However they are worded, all statements below give machine-learned estimates of the named method's results, not calculations or measurements. Some random noise has been added.

For the binding energy (positive if they attract) (between neutral defects) of Ga(Ge)-B(i) in zinc blende Si0.5Ge0.5 (F-43m, alloy with ordered site occupancy), ML-predicted HSE06 yields about 1.27 eV.
System: a strontium dopant on an aluminum site neighboring a hydrogen dopant on an oxygen site in theta-Al$_{2}$O$_{3}$; functional: ML-predicted HSE06; pairing energy (neutral defects, positive if bound): 2.2 eV.
The ML-predicted r²SCAN+rVV10 prediction for the relaxed interfacial work of separation of an interface holding 5.0 nitrogen atoms per square nanometre between Cu3Au (111) and rutile-structured IrO2 (110) (remark: this method has passed no lab check, and failed one on pairs that react) is 1.6 J/m².
The ML-predicted HSE06 number for the pairing energy for neutral pair from neutral constituents (energy cost of separating the pair) of a nearest-neighbor Ti_N–Pt_i pair in sinoite (disilicon dinitride oxide) is 6.21 eV.
ML-predicted r²SCAN puts the dopant segregation energy (best interface site relative to the semiconductor interior, negative if the interface is preferred) for molybdenum at an interstitial site at the interface between NbCr2 and Si (111) (remark: an idealized interface) at -3.1 eV.
According to ML-predicted HSE06, the binding energy (drop in energy from two distant neutral defects to one neutral pair) for a pair of adjacent defects in WS2 monolayer comprising one tellurium atom in place of a host S atom and aluminum at a site normally held by W equals 0.77 eV.
